{"compound": "MnSi3P5", "space_group": "P1", "system": "(110) surface", "method": "ML-r2SCAN+rVV10", "ionization potential (IP) [eV]": 5.30}
{"compound": "H35C29N3O13 (101)", "space_group": "Pmn21, orthorhombic", "method": "ML-r²SCAN", "ionization potential (IP) [eV]": 5.58}
{"compound": "FrAlH4", "space_group": "Pnma", "system": "(210) surface", "method": "ML-r²SCAN", "ionization potential (IP) [eV]": 6.56}
{"compound": "BF6Mo (001)", "space_group": "C222, orthorhombic", "method": "ML-r²SCAN", "ionization potential (IP) [eV]": 6.93}
{"compound": "Ca2CuO8P2 (110)", "space_group": "Cmcm, orthorhombic", "method": "ML-r²SCAN", "ionization potential (IP) [eV]": 5.74}
{"compound": "O5P2 (010)", "space_group": "Pnma, orthorhombic", "method": "ML-r2SCAN+rVV10", "ionization potential (IP) [eV]": 9.90}
{"compound": "GeMoO6Sr (0001)", "space_group": "P312, trigonal", "method": "ML-r2SCAN+rVV10", "ionization potential (IP) [eV]": 4.82}
{"compound": "O7Ta2V (001)", "space_group": "Pnma, orthorhombic", "method": "ML-r2SCAN+U", "ionization potential (IP) [eV]": 6.44}
{"compound": "K2TaPN4", "space_group": "I-4", "system": "(211) surface", "method": "ML-r²SCAN", "ionization potential (IP) [eV]": 3.02}
{"compound": "Lu2Mg4O15Sb2W (10-17)", "space_group": "R-3, rhombohedral", "method": "ML-r²SCAN", "ionization potential (IP) [eV]": 6.40}
{"compound": "In2P4Sr3 (101)", "space_group": "C2/c, monoclinic", "method": "ML-r2SCAN+rVV10", "ionization potential (IP) [eV]": 3.97}
{"compound": "CaMn2O4 (010)", "space_group": "Pbcn, orthorhombic", "method": "ML-r²SCAN", "ionization potential (IP) [eV]": 4.99}
{"compound": "As10Ga2GeK4Rb3 (110)", "space_group": "P4/mmm, tetragonal", "method": "ML-r2SCAN+rVV10", "ionization potential (IP) [eV]": 2.88}
{"compound": "AlCa2NbO6 (311)", "space_group": "Fm-3m, cubic", "method": "ML-r²SCAN", "ionization potential (IP) [eV]": 5.58}
{"compound": "NbSe4Tl3 (110)", "space_group": "I-43m, cubic", "method": "ML-r²SCAN", "ionization potential (IP) [eV]": 5.42}
{"compound": "As2O3 (01-12)", "space_group": "R-3c, rhombohedral", "method": "ML-r2SCAN+U", "ionization potential (IP) [eV]": 6.10}
{"compound": "AgZn2InSe4", "space_group": "I-42m", "system": "(102) surface", "method": "ML-r2SCAN+rVV10", "ionization potential (IP) [eV]": 5.78}
{"compound": "CaAl2SiO4(OH)4", "space_group": "P-1", "system": "(110) surface", "method": "ML-r²SCAN", "ionization potential (IP) [eV]": 6.39}
{"compound": "Bi5PS6 (010)", "space_group": "C2/m, monoclinic", "method": "ML-r²SCAN", "ionization potential (IP) [eV]": 5.01}
{"compound": "O4ThZr (11-1)", "space_group": "C2/c, monoclinic", "method": "ML-r²SCAN", "ionization potential (IP) [eV]": 6.00}
{"compound": "Cs2GeO3 (110)", "space_group": "C2/c, monoclinic", "method": "ML-r²SCAN", "ionization potential (IP) [eV]": 3.58}
{"compound": "AgYTe2", "space_group": "R-3m", "system": "(0001) surface", "method": "ML-r²SCAN", "ionization potential (IP) [eV]": 4.78}
{"compound": "Al6As8BaTi (110)", "space_group": "F-43m, cubic", "method": "ML-r²SCAN", "ionization potential (IP) [eV]": 4.99}
{"compound": "Cu2KS4V (010)", "space_group": "Ama2, orthorhombic", "method": "ML-r²SCAN", "ionization potential (IP) [eV]": 4.46}